At the ML-r2SCAN+rVV10 with HSE06 band edges level, a film of cubic cadmium telluride (111)B on hexagonal tungsten diselenide (0001) shows an E_v(film) - E_v(substrate) of 0.3 eV.